Surrogate-model predictions

crystal & space group & system & functional & remark & result \\
\hline
A-La2O3 & - & Mn interstitial with Zr on the La sublattice as its nearest neighbour & estimated HSE06 & shallow levels aren't counted & +5/+4 level, VBM-referenced 1.32 eV \\
bulk 2H-MoS2 & - & first-neighbour pair formed by a single Zn atom replacing Mo and a single N atom replacing S & ML-predicted HSE06 & shallow levels aren't counted & position of the -1/-2 level above the VBM 0.81 eV \\
HfO2 & Pca21 & nearest-neighbor pair of Ag in place of one Hf atom and an Ag atom occupying a Hf site & ML-estimated HSE06 & shallow levels aren't counted & -5/-6 thermodynamic level (from VBM) 2.55 eV \\
corundum (Al2O3) & - & complex of rhenium in place of one aluminum atom and tin on the aluminum site & estimated HSE06 & shallow levels aren't counted & energy of the -1/-2 transition above the valence band top 6.93 eV \\
alpha-GaN & - & interstitial Li next to interstitial Mn & ML-predicted HSE06 & shallow levels aren't counted & +2/+1 thermodynamic level (from VBM) 1.9 eV \\
zinc-blende GaAs & - & complex of a single N interstitial and B on the Ga sublattice at nearest-neighbour separation & ML-predicted HSE06 & shallow levels aren't counted & ε(+1/0) − E_V 0.25 eV \\
β-Ga2O3 & - & single Cd atom replacing Ga next to Ge at a site normally held by Ga & ML-predicted HSE06 & shallow levels aren't counted & transition level for +2/+1 relative to the VBM 0.25 eV \\
zircon (ZrSiO4) & - & nearest-neighbour pair of the O vacancy and the Mn interstitial & estimated HSE06 & shallow levels aren't counted & transition level above valence band (+4/+3) 2.05 eV \\
bixbyite Y2O3 & - & Cl on O's site next to interstitial Na & ML-predicted HSE06 & shallow levels aren't counted & transition level above valence band (+2/+1) 4.77 eV \\
β-Si3N4 & - & complex of Fe substituting for Si and Na at a Si site & ML-predicted HSE06 & shallow levels aren't counted & -1/-2 thermodynamic level (from VBM) 1.8 eV \\
cubic BN & - & complex of substitutional Fe on the B sublattice and Si substituting for B & surrogate HSE06 & shallow levels aren't counted & 0/-1 level, VBM-referenced 5.71 eV \\
2H-AlN & - & S at a N site paired with interstitial Ni & estimated HSE06 & shallow levels aren't counted & energy of the +3/+2 transition above the valence band top 0.61 eV \\
bulk 2H-WS2 & - & O_S substitution paired with a Fe interstitial & ML-estimated HSE06 & shallow levels aren't counted & ε(+1/0) above the valence band maximum 1.21 eV \\
bixbyite In2O3 & Ia-3 & complex of Nb on the In site and a H atom at an interstitial site & estimated HSE06 & shallow levels aren't counted & (+3/+1) level measured from the valence band maximum 2.57 eV \\
α-quartz GeO2 & P3121 & substitutional Nb on the Ge site directly beside the Cl interstitial & ML-predicted HSE06 & shallow levels aren't counted & transition level above valence band (+2/+1) 2.44 eV \\
alpha-quartz SiO2 & - & Na on Si's site next to P on O's site & surrogate HSE06 & shallow levels aren't counted & ε(-3/-4) − E_V 6.57 eV \\
3C-SiC & F-43m & single Au atom replacing C paired with Sb on the C sublattice at nearest-neighbour distance & estimated HSE06 & shallow levels aren't counted & -1/-2 level relative to the VBM 2.01 eV \\
HfSiO4 & I41/amd & extra, interstitial Hf atom beside Nb at a Si site & ML-predicted HSE06 & shallow levels aren't counted & thermodynamic -1/-2 level above the valence band 6.7 eV \\
bixbyite Sc2O3 & - & Sr on Sc's site next to a vacancy of O & surrogate HSE06 & shallow levels aren't counted & +1/0 level relative to the VBM 3.81 eV \\
zinc-blende ZnSe & F-43m & Ni on Zn's site next to interstitial H & estimated HSE06 & shallow levels aren't counted & transition level above valence band (0/-1) 1.78 eV \\
monoclinic ZrO2 & P21/c & nearest-neighbor pair of tantalum replacing a zirconium atom and substitutional rhenium on the zirconium sublattice & surrogate HSE06 & shallow levels aren't counted & -1/-2 charge-state transition energy above the VBM 4.88 eV \\
wurtzite BeO & - & nearest-neighbor pair of sulfur at an oxygen site and substitutional hafnium on the beryllium sublattice & ML-HSE06 & shallow levels aren't counted & (+2/+1) level measured from the valence band maximum 6.27 eV \\
HfZrO4 & Pc & Fe_Zr-Ga_Hf complex, an ordered alloy & ML-estimated HSE06 & shallow levels aren't counted & (-2/-3) level measured from the valence band maximum 3.37 eV \\
tetragonal SrTiO3 & - & nearest-neighbour configuration of Ni on the Ti sublattice and the As_O substitutional defect & estimated HSE06 & shallow levels aren't counted & ε(+3/+1) referenced to the valence band edge 1.62 eV \\
2H-WSe2 & P63/mmc & nearest-neighbor pair of substitutional Zn on the W sublattice and a Lu atom occupying a W site & ML-predicted HSE06 & shallow levels aren't counted & -2/-3 charge-state transition energy above the VBM 1.18 eV \\
rutile TiO2 & - & first-neighbour pair formed by one Cl atom in an interstitial position and In on the Ti sublattice & ML-predicted HSE06 & shallow levels aren't counted & -1/-2 thermodynamic level (from VBM) 2.88 eV \\